According to ML-HSE06, BaTi$_2$P$_3$ (P2$_1$/c) has a predicted bandgap energy of 0.00 eV.
According to ML-DD-RSH-CAM with spin-orbit coupling, CsK$_2$NbO$_4$ (I-42m) has a predicted bandgap energy of 7.96 eV.
At the ML-G0W0 with spin-orbit coupling level, Sr2PbN2 (Pm) shows a predicted bandgap energy of 0.88 eV.
At the ML-HSE06 level, Ca$_2$CdN$_2$ (C2/m) shows a predicted bandgap energy of 0.98 eV.
At the ML-HSE06 level, Pb8ThIr7O32 (Fmm2) shows a predicted bandgap energy of 0.00 eV.
According to ML-HSE06, K3Na4Li2Sb3Br18 (P21/m) has a predicted bandgap energy of 3.33 eV.
At the ML-HSE06 level, Sb$_6$Mo$_2$W$_4$O$_{33}$ (Fddd) shows a predicted bandgap energy of 3.10 eV.
At the ML-HSE06 level, Cs$_7$Lu$_7$SnO$_{30}$ (I4$_1$/a) shows a predicted bandgap energy of 4.72 eV.
At the ML-HSE06 level, Ag5AlTe4 (P-42m) shows a predicted bandgap energy of 0.80 eV.
According to ML-HSE06, Ag$_2$ZnSnTe$_2$Se$_2$ (Fmm2) has a predicted bandgap energy of 0.18 eV.
According to ML-QSGW, HgK₂Se₂SnTe₂ (Fmm2, orthorhombic) has a predicted bandgap energy of 2.27 eV.
At the ML-HSE06 level, RhIrYMg (F-43m) shows a predicted bandgap energy of 0.00 eV.
At the ML-HSE06 level, CsLiCrO$_4$ (Pc) shows a predicted bandgap energy of 4.54 eV.
According to ML-HSE06, CeMn₂Te₂O₈ (No. 12) has a predicted bandgap energy of 2.04 eV.
According to ML-HSE06, UO$_3$ (P4/ncc) has a predicted bandgap energy of 3.54 eV.
At the ML-HSE06 level, KInSe$_2$ (C2/c) shows a predicted bandgap energy of 2.55 eV.
According to ML-HSE06, BaSrKSbO$_6$ (P222) has a predicted bandgap energy of 4.24 eV.
According to ML-HSE06, CoTi$_3$V$_2$(PO$_4$)$_6$ (R3) has a predicted bandgap energy of 1.44 eV.
At the ML-HSE06 level, Sr$_3$In$_2$Ga$_8$P$_{12}$ (I-42m) shows a predicted bandgap energy of 1.39 eV.
At the ML-HSE06 level, RbNaCuP (Pbcm) shows a predicted bandgap energy of 1.50 eV.
According to ML-HSE06, CuSbSe2 (Cc) has a predicted bandgap energy of 1.13 eV.
At the ML-HSEsol level, ZrSn$_2$O$_6$ (P-31m) shows a predicted bandgap energy of 4.80 eV.
At the ML-HSE06 level, BaMoCoP$_2$ (I-4m2) shows a predicted bandgap energy of 0.00 eV.
At the ML-HSE06 level, BaSrBeTeO$_6$ (P2$_1$) shows a predicted bandgap energy of 4.58 eV.